- rhombohedral CsICl₂(101̄1) with a tetragonal ZrSiSe(001) overlayer: ML-r2SCAN+rVV10 with HSE06 band edges (remark: this method failed a lab check) n-type barrier height 1.23 eV
- junction between Al₀.₁₈₇₅In₀.₈₁₂₅P and In₀.₄₃₇₅Al₀.₅₆₂₅As₀.₄₃₇₅Sb₀.₅₆₂₅ (substrate: InAs₀.₄₃₇₅Sb₀.₅₆₂₅(001)): ML-HSE06 + spin-orbit coupling (remark: this method failed a lab check) CBM of the second layer relative to the first layer 0.41 eV